Surrogate-model predictions

* CdS(110) (F-43m) on an As2Te3(001) (C2/m) substrate: ML-r²SCAN+rVV10 work of interfacial separation 0.29 J m⁻²
* TmTl(111) (Pm-3m) on a Cu(110) (Fm-3m) substrate: ML-r²SCAN+rVV10 work of interfacial separation 2.54 J m⁻²
* InTe(100) (Fm-3m) on an Ag2BaS2(10-11) (P-3m1) substrate: ML-r²SCAN+rVV10 (remark: this method failed a lab check: work of separation) work of interfacial separation 0.51 J m⁻²
* LaAlO3(11-20) (R-3c) on a Sr3V2O8(01-12) (R-3m) substrate: ML-r²SCAN+rVV10 work of interfacial separation 1.29 J m⁻²
* ScCl3(0001) (R-3) on an AgScO2(0001) (R-3m) substrate: ML-r²SCAN+rVV10 work of interfacial separation 0.48 J m⁻²
* P63/mmc Ru(0001) on P-43m Cu3TaS4(110): ML-r²SCAN+rVV10 (remark: this method failed a lab check: work of separation) work of interfacial separation 1.61 J m⁻²
* Pnnm In4Se3(010) on P4/nmm LaOCl(001): ML-r²SCAN+rVV10 work of interfacial separation 0.27 J m⁻²
* LiGa(110) (Fd-3m) on an AlInAs2(001) (P-4m2) [zincblende (100)] substrate: ML-r²SCAN+rVV10 (remark: this method failed a lab check: work of separation) work of interfacial separation 1.19 J m⁻²